Crystal	Symmetry	Functional	Result
Pd4Pt3Cu2	C2/m	ML-r2SCAN	imaginary part of the dielectric constant due to interband transitions at 1.5 eV 33.3
Hf5GaGe2Se11	I4/mmm	ML-r2SCAN	imaginary part of the dielectric constant due to interband transitions at 2 eV 7.2